Surrogate-model predictions

Compound, System, Method, Remark, Result
monoclinic HfO2, tungsten in place of one hafnium atom beside titanium at a hafnium site, estimated HSE06, shallow levels aren't counted, energy of the -2/-3 transition above the valence band top 5.55 eV
4H-SiC, vacancy-assisted I on Si sites (with V_Si) in charge state +3, estimated r2SCAN, -, energy barrier for diffusion (excluding formation) 5.96 eV